Estimates for ideal, clean interfaces

formula & method & remark & W$_{sep}$ [J/m²] \\
\hline
Pm-3m CoGa(110) on Pm-3n Mo3Si(110) & ML-estimated r2SCAN+rVV10 & - & 4.38 \\
rhombohedral SrSn$_{2}$As$_{2}$(0001) grown on cubic YZn(100) & ML-estimated r2SCAN+rVV10 & - & 1.59 \\
hexagonal Ti$_{3}$AlC$_{2}$(0001) grown on hexagonal Zr$_{5}$Al$_{3}$C(0001) & ML-estimated r2SCAN+rVV10 & - & 3.66 \\
Ga(010)–LiAlO$_{2}$(100) interface & ML-estimated r2SCAN+rVV10 & this method failed a lab check: a work of adhesion's change between two substrates & 0.35 \\
trigonal Mg$_{3}$Sb$_{2}$(0001) grown on cubic GaAs(111)B & ML-estimated r2SCAN+rVV10 & - & 1.22 \\
Co(0001)–LiCl(001) interface & ML-estimated r2SCAN+rVV10 & this method failed a lab check: a work of adhesion's change between two substrates & 0.4 \\
cubic Ag(110) grown on TiSi$_{2}$(010) (Cmcm) & ML-estimated r2SCAN+rVV10 & - & 2.05 \\
tetragonal Ta$_{4}$N$_{5}$(001) grown on hexagonal NbN(10$\bar{1}$2) & ML-estimated r2SCAN+rVV10 & - & 4.03 \\
tetragonal PdHg(110) grown on cubic CdF$_{2}$(110) & ML-estimated r2SCAN+rVV10 & this method failed a lab check: work of separation & 0.69 \\
In(101)–WC-terminated W$_{2}$C(110) interface & ML-estimated r2SCAN+rVV10 & this method has passed no lab check, and failed one on pairs that react & 2.44 \\
hexagonal Pt$_{2}$B(0001) grown on orthorhombic Cu$_{3}$Al(100) & ML-estimated r2SCAN+rVV10 & - & 4.09 \\
orthorhombic ZrPtGe(001) grown on trigonal La$_{2}$O$_{2}$S(0001) & ML-estimated r2SCAN+rVV10 & this method failed a lab check: work of separation & 1.82 \\